Estimates from a network trained on simulations for materials that may not exist (not first-principles results):

P3̄1c Ti₃O (0001) on top of Pm3̄n V₃Ge (111)
functional: ML-r²SCAN+rVV10
interfacial contact potential: 0.5 eV